Surrogate-model predictions

Crystal & Functional & Remark & Work of separation [J/m²] \\
\hline
YPt2 (111) with a Pd (111) overlayer & ML-predicted r2SCAN+rVV10 & - & 4.2 \\
Cu (111)–Ta2Si (101) interface & ML-predicted r2SCAN+rVV10 & this method has passed no lab check, and failed one on pairs that react & 3.47 \\
BaZnOS (011) with a Pt2Si (101) overlayer & ML-predicted r2SCAN+rVV10 & this method failed a lab check: work of separation & 1.18 \\
PaN (111) with a Mg (10-11) overlayer & ML-predicted r2SCAN+rVV10 & - & 2.14 \\
BaPd (111) with a MoP (10-10) overlayer & ML-predicted r2SCAN+rVV10 & - & 2.17 \\
Al (111)–RhSi (001) interface & ML-predicted r2SCAN+rVV10 & this method has passed no lab check, and failed one on pairs that react & 2.55 \\
Pbcn FeAl3Si2(100) on I41/amd HfSiO4(110) & ML-predicted r2SCAN+rVV10 & this method failed a lab check: work of separation & 1.29 \\
I41/amd Sn(100) on P63mc ZnO(11-20) & ML-predicted r2SCAN+rVV10 & this method failed a lab check: work of separation & 0.93 \\
Pb2ZrTiO6 (110) [perovskite (100)] with a Na (100) overlayer & ML-predicted r2SCAN+rVV10 & this method failed a lab check: work of separation & 1.26 \\
WSe2 (0001) with a CrSb (10-10) overlayer & ML-predicted r2SCAN+rVV10 & this method failed a lab check: work of separation & 0.28 \\
P63/mmc Tb(0001) on I4/mmm WSi2(001) & ML-predicted r2SCAN+rVV10 & - & 3.72 \\
ZnPtF6 (12-32) with a Cr (110) overlayer & ML-predicted r2SCAN+rVV10 & this method failed a lab check: work of separation & 4.8 \\